Surrogate-model predictions

A pair made of a N-for-O substitution and a Se-for-O substitution (N_O–Se_O) in monoclinic HfO2 [P21/c, no. 14] was studied in ML-estimated hybrid DFT (HSE06), where its binding energy Eb for N_O′ + Se_O^× -> (N_O–Se_O)′ (positive if bound) equals 0.14 eV.

A pair made of a missing Te atom and a Li interstitial (V_Te–Li_i) in zinc-blende CdTe [F-43m, no. 216] was studied in surrogate hybrid DFT (HSE06), where its binding energy Eb for V_Te^× + Li_i^• -> (V_Te–Li_i)^• (positive if bound) equals 0.34 eV.

A pair made of a Li-for-W substitution and a N-for-S substitution (Li_W–N_S) in tungstenite (WS2) [P63/mmc, no. 194] was studied in ML-hybrid DFT (HSE06), where its binding energy Eb for neutral pair from neutral constituents (positive if bound) equals 0.63 eV.

Within ML-predicted hybrid DFT (HSE06), Fe on Zr's site next to Sr on Zr's site in ZrSiO4 [I41/amd] (remark: shallow levels aren't counted) is found to have an E(3-/4-) - E_VBM of 5.18 eV.

Within estimated hybrid DFT (HSE06), a pair made of a Hf-for-Ga substitution and a Cl interstitial (Hf_Ga–Cl_i) in wurtzite GaN is found to have a binding energy Eb for Hf_Ga^• + Cl_i′ -> (Hf_Ga–Cl_i)^× (positive if bound) of 0.99 eV.

A pair made of an As-for-Zr substitution and a Cu interstitial (As_Zr–Cu_i) in monoclinic ZrO2 [P21/c, no. 14] was studied in surrogate hybrid DFT (HSE06) (remark: shallow levels aren't counted), where its E(3+/2+) - E_VBM equals 2.1 eV.

A pair made of an As-for-Ti substitution and a H interstitial (As_Ti–H_i) in antiferrodistortive SrTiO3 was studied in ML-hybrid DFT (HSE06), where its binding energy Eb for Fermi energy at the conduction band edge (positive if bound) equals 0.23 eV.

Within surrogate hybrid DFT (HSE06), Be on Si's site next to P on Si's site in diamond cubic Si [Fd-3m] is found to have a binding energy Eb for neutral pair from neutral constituents (positive if bound) of 2.27 eV.